Within ML-r²SCAN, TlCuMoSe$_2$S$_2$ (C2, monoclinic) is found to have a ΔH$_f$ of -0.5 eV per atom.
The (0 1 0) facet of MgCrB$_4$ (Pbam, orthorhombic) was studied in ML-r²SCAN, where its workfunction equals 4.6 eV.
Within ML-r²SCAN, LaNb$_2$Ga$_4$ (I4/mmm, tetragonal) is found to have an estimated energy band gap of 0.0 eV.
Within ML-r2SCAN+rVV10 with HSE06 band edges, a Sr dopant on an Ag site (SrAg) in AgInTeS (Cc, monoclinic) (growth conditions most conducive to defect formation) (remark: further charges may be stable) is found to have a formation energy for E$_F$ in the middle of the band gap of 1.3 eV.